Surrogate-model predictions.

Calculations on a niobium dopant on a silicon site in monoclinic Cu₂SiSe₃ [#9] with ML-HSE06 (remark: further charges may be stable) yield an acceptor level (0/−) above Ev of 1.00 eV. Calculations on hexagonal AlCa₂C(0001) [#194] with ML-r2SCAN yield a specific surface energy of 0.47 J m⁻². Calculations on Cl on Se's site in CaY2Se4 [P2/m] (in the growth that favours it most) with ML-r2SCAN+rVV10 with HSE06 band edges (remark: further charges may be stable) yield a defect formation energy at mid-gap of -0.62 eV. With ML-r2SCAN, we obtain for the (11-22) surface of TbCo4B [P6/mmm] an E_ads(F) from r2SCAN of -2.11 eV. With ML-r2SCAN, we obtain for Pd2InF7 [P21212] a high-frequency dielectric constant of 3.19. With ML-HSE06 + spin-orbit coupling, we obtain for the In₀.₃₁₂₅Al₀.₆₈₇₅N/In₀.₂₅Al₀.₇₅N interface on a (10−10) GaN substrate (remark: this method failed a lab check) an electron barrier from In₀.₃₁₂₅Al₀.₆₈₇₅N into In₀.₂₅Al₀.₇₅N of 0.24 eV. Calculations on amorphous silicon yttrium lanthanum oxynitride (Si₀.₈₅Y₀.₀₈La₀.₀₇O₁.₂₁₆N₀.₄₇₃) with ML-r2SCAN (remark: a learned potential made the glass) yield a form. energy of -2.43 eV per atom. Calculations on the LaS/SiGe(110) contact with ML-r2SCAN yield an interfacial energy γ of 0.86 J m⁻². With ML-r2SCAN, we obtain for ScTa3N4 [Pm-3m] an elastic shear modulus of 151 GPa. Calculations on Pd2B on GaN(10-10) with ML-r2SCAN with HSE06 band edges (remark: this method failed a lab check) yield a Schottky barrier Φn of 0.85 eV. With ML-r2SCAN, we obtain for Ba5AgO6 [C2/m] a predicted Eg of 0.55 eV. With ML-r2SCAN, we obtain for cubic Hf₃CaO₄F₆ [#225] a high-frequency dielectric constant of 3.35. With ML-r2SCAN, we obtain for monoclinic Ca₃Cu₃P₄O₁₆ [#15] a predicted Eg of 1.45 eV. With ML-r2SCAN, we obtain for monoclinic Gd₂Ge₂O₇(001) [#14] (from the bulk band edges) an ionisation energy of 7.26 eV. With ML-r2SCAN+rVV10, we obtain for FeCo(110) (Pm-3m) on a PdAs₂(100) (Pa-3) substrate (remark: this method failed a lab check) a work of separation of 2.71 J m⁻². With ML-r2SCAN, we obtain for cervantite (SbO₂) a mean linear CTE at 300 K of 6.4 ×10⁻⁶ K⁻¹.